Machine-learning estimates, not calculations

crystal & space group & system & theory & result \\
\hline
HfZrO4 & Pc & complex of Sr substituting for Zr and a Mn interstitial, an ordered alloy & ML-HSE06 & binding energy of the pair in charge state 0 1.08 eV \\
bixbyite Y2O3 & - & As on the Y sublattice next to an extra O atom between lattice sites & ML-estimated HSE06 & binding energy (positive if they attract) (As_Y(+2) + O_i(+1) → As_Y–O_i(+3)) 0.05 eV \\
c-Si & - & 1NN complex of the O_i defect with a single Fe interstitial & estimated HSE06 & binding energy (positive if they attract) (Fermi level at the conduction band's bottom) 0.43 eV \\
monoclinic Ga2O3 & - & Al atom occupying a Ga site paired with N substituting for O & surrogate HSE06 & binding energy when E_F lies at the host's own trapped hole's level -0.53 eV \\